Approximate values from a learned model for possibly hypothetical materials (not simulated directly).

formula & space group & case & functional & remark & result \\
\hline
CoMnAl2O6 & R3 & - & ML-r2SCAN+U & - & average linear thermal expansion coefficient at room temperature 6.3 10⁻⁶/K \\
SrAlCl5 & C2/c & - & ML-r2SCAN+rVV10 & - & effective mass (holes) 4.7 m_e \\
Sr2Al4SnSi3 & P-4m2 & - & ML-r2SCAN & - & enthalpy of formation -0.26 eV atom⁻¹ \\
Fr2NiF5 & P4/mmm & - & ML-r2SCAN+U & - & enthalpy of formation -2.53 eV atom⁻¹ \\
Fm-3m Ba2MgWO6(110) on P63mc CdSe(11-20) & - & - & ML-r2SCAN+rVV10 with HSE06 band edges & - & valence band step from CdSe to Ba2MgWO6 -1.56 eV \\
Pd & Fm-3m & dilute Sn solute & ML-r2SCAN & - & dissolution energy from the elemental solute -2.04 eV \\
Sr3MgO(110) & Pm-3m & - & ML-r2SCAN+rVV10 & - & surface energy γ 0.62 J m-2 \\
ordered Sr0.5Ca1.5MnO4 & P4mm & - & ML-r2SCAN+U and HSE06 & - & static dielectric constant κ 23.5 \\
Mg2In6Ga8Pd3Pt9 & Pm & - & ML-r2SCAN & - & bulk modulus 129 GPa \\
cubic CdSe(111)A on orthorhombic Ag3PS4(010) & - & - & ML-r2SCAN+rVV10 & this method failed a lab check & W_sep 0.54 J m-2 \\
ScY3Hf2Ta2N10 & P1 & - & ML-r2SCAN & - & shear modulus μ 122 GPa \\
ordered GaAs0.5P0.5 & P-4m2 & point defect S_{P} & ML-DD-RSH-CAM & further charges may be stable & (0/+) level relative to the valence band maximum 1.89 eV \\
TeO(OH)·H2O & Cmc2_1 & - & ML-r2SCAN+U+rVV10 & - & bulk modulus 33.6 GPa \\
amorphous Si85Ti15 oxynitride with 12% N & - & - & ML-r2SCAN+rVV10 & a learned potential made the glass & E_form -2.72 eV atom⁻¹ \\
rhombohedral Bi4Se3(0001) on cubic SiC2N4(111) & - & - & ML-r2SCAN+rVV10 & this method failed a lab check & W_sep 0.57 J m-2 \\
amorphous Si82B10Y8 oxynitride with 5% N & - & - & ML-r2SCAN & a learned potential made the glass & static dielectric constant 4.76 \\